# Output of a DFT surrogate for materials that may not exist

* monoclinic Ca2Zn2As3 in C2/m: ML-HSE06 estimated band gap Eg 0.7 eV
* BeLa2Se4 in I-42d, (100) surface, from the bulk band edges: ML-r2SCAN+rVV10 ionisation energy 4.9 eV
* monoclinic InTa3O9 in P2_1/m: ML-r2SCAN Tr(κL)/3 of the isotopically pure material at 300 K (BTE, r2SCAN functional) 2.5 W/(m K)
* (22-3) monoclinic Ba2Sr6Hf2Ti2O14SeS surface in C2: ML-r2SCAN surface formation energy 1.0 J m-2
* a-Zr31.5Lu4.6W2.3O30.8N30.8: ML-r2SCAN+rVV10 (remark: a learned potential made the glass) formation energy -2.6 eV/atom
* 1T-TaSe2/1L arsenene: ML-r2SCAN+rVV10 unrelaxed work of separation W_sep 0.3 J m-2
* V(110) bonded to AlN(11−20) (wurtzite type): ML-r2SCAN+rVV10 (remark: this method failed a lab check) separation work 3.0 J m-2
* triclinic C15H10ClHfO2 in P-1: ML-r2SCAN+rVV10 hole effective mass mp* 8 m0
* junction between InAs1−xPx (x = 0.6875) and In0.5625Al0.4375As0.4375P0.5625, strained to InP (001): ML-HSE06 + SOC (remark: this method failed a lab check) conduction band lineup (In0.5625Al0.4375As0.4375P0.5625 measured from InAs0.3125P0.6875) 0.5 eV
* triclinic RbCsGe2As2 in P-1: ML-HSE06 estimated band gap Eg 1.4 eV
* HfN/Si(111): ML-r2SCAN with HSE06 band edges (remark: this method failed a lab check) electron barrier height 0.5 eV
* monoclinic Ba2Na10LiSb5 in C2: ML-r2SCAN+rVV10 ΔHf -0.7 eV/atom
* junction between PbSnO3 and PbHfxTi1−xO3 (x = 0.5), strained to BaTiO3 (001): an ML model of a dielectric-dependent hybrid + SOC (remark: this method failed a lab check) conduction band lineup (PbHf0.5Ti0.5O3 measured from PbSnO3) 0.5 eV
* monoclinic Ga10H20ClNO3 in Cc: ML-r2SCAN+rVV10 estimated band gap Eg 3.8 eV
* (103) tetragonal V3Mn2 surface in I4/mmm: ML-r2SCAN+rVV10 work function φ 4.2 eV
* monoclinic Ag2V4O11 in C2/m, hydrogen in an interstitial position (H_i): ML-HSE06 (remark: further charges may be stable) charge-state transition level (0/+) referenced to the VBM 1.7 eV
* (010) monoclinic Li3Ag7Ge3S8O3 surface in Cc: ML-r2SCAN surface formation energy 0.4 J m-2
* trigonal TlVCrFe3Cl12 in P-31c, 300 K: ML-r2SCAN+U+rVV10 isotope-pure lattice thermal conductivity (LTC) 0.8 W/(m K)
* β-Al0.75In0.5Ga0.75O3/β-Al0.25Ga1.75O3 on β-AlGaO3(−201): an ML model of a dielectric-dependent hybrid + SOC (remark: this method failed a lab check) valence band lineup (β-Al0.75In0.5Ga0.75O3 measured from β-Al0.25Ga1.75O3) 0.4 eV
* orthorhombic FeSbCl in Pnna: ML-HSE06+D3 ΔHf -0.3 eV/atom
* rhombohedral CsNaIn2O4 in R-3m: ML-DD-r2SCANH with spin-orbit coupling estimated band gap Eg 4.7 eV
* ZnTi2N3 in R3m: ML-r2SCAN ΔHf -1.3 eV/atom
* As2TeSe2 in P21/c: ML-r2SCAN+rVV10 me* 0.5 m0
* a-Si14.9Ta10.7Sc5.2Ti1.6O67.6: ML-HSE06 (remark: a learned potential made the glass) estimated band gap (tail states included) 4.9 eV